ML-r2SCAN predicts that rhombohedral Nb2Cr3Ru (R-3m) has a permittivity at 633 nm (ε2) of 39.2.